a-(In₂O₃)₀.₆₉₅(HfO₂)₀.₃₀₅ by ML-r²SCAN+rVV10 (remark: a learned potential made the glass) → density 7.4 g/cm³
amorphous In12Ga4Se67Te17 by ML-r²SCAN+rVV10 (remark: a learned potential made the glass) → density 5.0 g/cm³
a-(Ta₂O₅)₀.₅₈₇(ZrO₂)₀.₃₆₅(BaO)₀.₀₄₈ by ML-r²SCAN+rVV10 (remark: a learned potential made the glass) → density 7.2 g/cm³
amorphous P79Al21 oxide by ML-r²SCAN+rVV10 (remark: a learned potential made the glass) → density 2.5 g/cm³
a-Y₀.₉₅La₀.₀₅O₀.₇₈₂N₀.₄₇₉ by ML-r²SCAN+rVV10 (remark: a learned potential made the glass) → density 5.1 g/cm³
a-(Nb₂O₅)₀.₅₆₂(TiO₂)₀.₂₉₇(ZrO₂)₀.₁₄₁ by ML-r²SCAN+rVV10 (remark: a learned potential made the glass) → density 4.3 g/cm³
amorphous Si61Ti39 oxide by ML-r²SCAN+rVV10 (remark: a learned potential made the glass) → density 2.7 g/cm³
a-(HfO₂)₀.₆₉₃(Bi₂O₃)₀.₁₇(Y₂O₃)₀.₁₃₇ by ML-r²SCAN+rVV10 (remark: a learned potential made the glass) → density 8.4 g/cm³
amorphous Ta57Bi33Zn6Ti4 oxide by ML-r²SCAN+rVV10 (remark: a learned potential made the glass) → density 8.0 g/cm³
a-(ZrO₂)₀.₇₈₈(Al₂O₃)₀.₁₇₆(Nb₂O₅)₀.₀₃₆ by ML-r²SCAN+rVV10 (remark: a learned potential made the glass) → density 4.9 g/cm³
a-Ge₂₀Si₂₉Te₃₇S₁₄ by ML-r²SCAN+rVV10 (remark: a learned potential made the glass) → density 4.1 g/cm³
a-Ca₅₅Ge₃₄As₁₁ by ML-r²SCAN+rVV10 (remark: a learned potential made the glass) → density 3.1 g/cm³
a-(HfO₂)₀.₇₀₅(P₂O₅)₀.₁₃₆(BaO)₀.₁₅₉ by ML-r²SCAN+rVV10 (remark: a learned potential made the glass) → density 6.8 g/cm³
a-(SiO₂)₀.₉₁₉(In₂O₃)₀.₀₆₅(Al₂O₃)₀.₀₁₆ by ML-r²SCAN+rVV10 (remark: a learned potential made the glass) → density 2.7 g/cm³
amorphous Si65Y23Fe12 oxide by ML-r²SCAN+rVV10 (remark: a learned potential made the glass) → density 3.3 g/cm³
Cu₅₀Al₅₀ amorphous alloy (at.%) by ML-r2SCAN meta-GGA (remark: a learned potential made the glass) → density 5.5 g/cm³
a-(WO₃)₀.₈₂₄(Al₂O₃)₀.₁₇₆ by ML-r²SCAN+rVV10 (remark: a learned potential made the glass) → density 4.9 g/cm³
amorphous Ge18Se67S15 by ML-r²SCAN+rVV10 (remark: a learned potential made the glass) → density 3.9 g/cm³
a-Ni₂₁Zr₁₅W₁₄B₅₀ by ML-r2SCAN meta-GGA (remark: a learned potential made the glass) → density 8.9 g/cm³
amorphous Ti52P48 oxide by ML-r²SCAN+rVV10 (remark: a learned potential made the glass) → density 3.1 g/cm³
amorphous In5Ge13Se65Ga17 by ML-r²SCAN+rVV10 (remark: a learned potential made the glass) → density 4.6 g/cm³
a-(Al₂O₃)₀.₃₇₂(Ta₂O₅)₀.₂₈₁(TiO₂)₀.₃₄₇ by ML-r²SCAN+rVV10 (remark: a learned potential made the glass) → density 5.4 g/cm³
Ta₅₀Y₂₆Co₂₄ amorphous alloy by ML-r2SCAN meta-GGA (remark: a learned potential made the glass) → density 10.8 g/cm³
a-Ge₄₃Te₂₅Se₃₂ by ML-r²SCAN+rVV10 (remark: a learned potential made the glass) → density 5.0 g/cm³
amorphous Si74Cu26 oxynitride with 46% N by ML-r²SCAN+rVV10 (remark: a learned potential made the glass) → density 3.2 g/cm³
a-Ge₂₉Sb₁₅Se₅₆ by ML-r²SCAN+rVV10 (remark: a learned potential made the glass) → density 4.8 g/cm³
a-(HfO₂)₀.₇₆₃(ZrO₂)₀.₁₆₁(Ta₂O₅)₀.₀₇₅ by ML-r²SCAN+rVV10 (remark: a learned potential made the glass) → density 8.7 g/cm³
a-(ZnO)₀.₅(GeO₂)₀.₃₄(WO₃)₀.₁₆ by ML-r²SCAN+rVV10 (remark: a learned potential made the glass) → density 5.4 g/cm³
amorphous Zn72W19Ge9 oxide by ML-r²SCAN+rVV10 (remark: a learned potential made the glass) → density 5.9 g/cm³
amorphous B45Ta29Si18P8 oxide by ML-r²SCAN+rVV10 (remark: a learned potential made the glass) → density 3.9 g/cm³
a-(SiO₂)₀.₉₄₂(Al₂O₃)₀.₀₅₈ by ML-r²SCAN+rVV10 (remark: a learned potential made the glass) → density 2.3 g/cm³
a-(PbO)₀.₄(BaO)₀.₃₁(La₂O₃)₀.₁₅₅(In₂O₃)₀.₁₃₅ by ML-r²SCAN+rVV10 (remark: a learned potential made the glass) → density 6.7 g/cm³